Estimates from a network trained on simulations for known or invented materials (not simulated directly):

Calculations on SrBiSe2F in P4/nmm with ML-r2SCAN+rVV10 (remark: without LO-TO splitting) yield a highest Γ-point phonon frequency of 313 cm^-1. Calculations on the B-terminated ZrB2 (0001) (aluminium diboride type)–Cd (0001) interface with ML-r2SCAN+rVV10 (remark: this method failed a lab check) yield an interface separation energy of 2.31 J m⁻². Calculations on Ca6HfZr2V3O18 in P-1 with ML-r2SCAN+U yield a CBM effective mass of 1.54 mₑ. With ML-r2SCAN+rVV10, we obtain for the (100) face of Hf2PdS5Se in P21/c, no. 14 a valence band maximum below the vacuum level of 5.93 eV. With ML-HSE06, we obtain for Lu6Te2S in P21/c a predicted bandgap of 0.00 eV. With ML-r2SCAN and PBEsol, we obtain for BrO2 in R-3m, no. 166 a static dielectric constant of 23.1. Calculations on the CdTe/ZnMgTe (Zn content 37.5%) heterojunction, coherently strained to (110)-oriented AlSb with ML-HSE06 with spin–orbit coupling (remark: this method failed a lab check) yield a conduction-band edge of Zn0.375Mg0.625Te above that of CdTe of 0.75 eV. Calculations on AlTaW2O8 in P2/c with ML-HSE06, on the structure from r2SCAN+U yield an optical permittivity ε_opt of 5.87. Calculations on pyrochlore Dy2V2O7 with ML-r2SCAN+U yield a shear modulus μ of 99 GPa. Calculations on N_{O} in (H3O)LiSO4 in Pna21, no. 33 with ML-HSE06 (remark: further charges may be stable) yield a charge-state transition level (1+/0) referenced to the VBM of 1.87 eV. Calculations on SbP2IrPt2S3 in R3, no. 146 with ML-r2SCAN+rVV10 yield an average linear thermal expansivity at T = 300 K of 5.7 10⁻⁶/K. Calculations on Li2Cr2O7 in Pnma, no. 62 with ML-r2SCAN+rVV10 yield a hole effective mass of 6.6 mₑ. Calculations on Rb3Mg4Ga9Co2Ag3 in I4/mmm with an ML model of the bands' velocities (r2SCAN, with PBEsol's spin-orbit correction) yield a r2SCAN plasma frequency of 2.98 eV. With ML-r2SCAN, we obtain for Y6InMo12 in R-3, no. 148 a ΔH_f of 0.05 eV per atom. With ML-r2SCAN, we obtain for Ta3Nb6Te2C3S6 in Fmmm, no. 69 a predicted bandgap of 0.00 eV. Calculations on the (011) face of TiCr2CoO5 in P-1, no. 2 (from the bulk band edges) with ML-HSE06 yield a valence band maximum below the vacuum level of 5.00 eV. Calculations on Va_{Se}^× in Zn3In2Se6 in R3, no. 146 (selenium chemical potential at its upper limit) with ML-r2SCAN+rVV10 yield a defect formation energy of 2.22 eV. Calculations on LuIn on an a-Al2O3 substrate with ML-r2SCAN (remark: a learned potential made the glass) yield a work of adhesion W_ad for rigid separation of 2.55 J m⁻². With ML-r2SCAN+rVV10, we obtain for Ba3Ca3TeSe2S3 in R-3m (at 300 K) a lattice thermal conductivity κ_l in the absence of isotopic disorder of 3.6 W m⁻¹ K⁻¹. With ML-r2SCAN+U, we obtain for TaVSi6Ni3SbO24 in R3, no. 146 a hole effective mass of 9.6 mₑ. Calculations on amorphous Nb0.55Mg0.32La0.13O1.89 with ML-r2SCAN with HSE06's shift (remark: a learned potential made the glass; this method failed a lab check) yield a predicted optical band gap (Tauc) of 4.44 eV. Calculations on ZnSn(SeO3)2 in Pmn21, no. 31 with ML-r2SCAN yield a hole effective mass of 2.30 mₑ. Calculations on Va_{S}^× in Zn13Fe2Se9S7 in P-1, no. 2 (sulfur chemical potential at its upper limit) with ML-r2SCAN+rVV10 yield a defect formation energy of 3.35 eV. With ML-r2SCAN, we obtain for La5Ge2C2 in Pnma, no. 62 an electrical resistivity at 300 K of 250 μΩ·cm.